Rough figures, taken from calculations and perturbed at random.

Method: approximate r²SCAN; property: lowest energy found at a separation of 4.2 Å relative to the nearest-neighbor pair (charge state +2); structure: a V_O-Al_Sc pair in cubic Sc₂O₃ (Ia-3, no. 206); value: 0.78 eV.
With the approximate r²SCAN functional, the lowest energy found at a separation of 3.48 Å relative to the nearest-neighbor pair (charge state 0) for a Ti_Ga-N_O pair in beta-Ga₂O₃ (C2/m, no. 12) works out to about 0.63 eV.
The approximate r²SCAN value of the lowest energy found at a separation of 4.63 Å relative to the nearest-neighbor pair (charge state -3) for a C_O-Al_Zr pair in monoclinic ZrO₂ is about -0.2 eV.
For a V_Zr-Hf_Zr pair in m-ZrO₂ (remark: Hf_Zr–v_Zr can rearrange into a lower defect), the approximate r²SCAN lowest energy found at a separation of 4.56 Å relative to the nearest-neighbor pair (charge state -4) is about 0.1 eV.
Method: approximate r²SCAN; property: lowest energy found at a separation of 3.73 Å relative to the nearest-neighbor pair (charge state +1); structure: an O_N-In_Ga pair in alpha-GaN; value: about 0.0 eV.
In the case of a V_Ti-V_O pair in anatase TiO₂ (I4₁/amd, no. 141), the lowest energy found at a separation of 4.24 Å relative to the nearest-neighbor pair (charge state -2) from approximate r²SCAN is about 1.1 eV.
As for an Y_Hf-N_O pair in polar orthorhombic HfO₂ (Pca2₁, no. 29), the lowest energy found at a separation of 4.07 Å relative to the nearest-neighbor pair (charge state -2) with approximate r²SCAN comes out at about -0.06 eV.
Next is a P_C-P_C pair in cubic diamond (C), where approximate r²SCAN puts the lowest energy found at a separation of 3.56 Å relative to the nearest-neighbor pair (charge state +2) at -2.23 eV.
